ML estimates (not first-principles results)

hexagonal Ba₃Sr₃Sb₂N₂ (P6₃/mmc, #194), Y_Ba defect, at the defect's most favorable μ limit / ML-r²SCAN+rVV10 with HSE06 band edges (remark: further charges may be stable) / defect formation energy E^f for a mid-gap Fermi level 0.61 eV
tetragonal CaCuRhF₆ (P4₂nm, #102) / ML-hybrid DFT (HSE06) / estimated E_gap 1.53 eV
tetragonal Hf₂Zr₄Cr₂B₆Ru (P4/mbm, #127) / ML-DFT-PBEsol / rigidity modulus 146 GPa
rhombohedral scandium monoboride (ScB) (R3̄m, #166) / ML-r²SCAN, from the Fermi surface / directionally averaged Drude plasma energy 3.91 eV